ML estimates for known or invented materials (not simulated directly).

crystal & space group & theory & bulk modulus of elasticity [GPa] \\
\hline
TaW8 & I4/mmm & ML-r2SCAN & 310 \\